formula, symmetry, theory, T_lum (film thickness 10 nm) [%]
orthorhombic ZrNi7PdPt6 intermetallic, C222, ML-DFT (r2SCAN), 19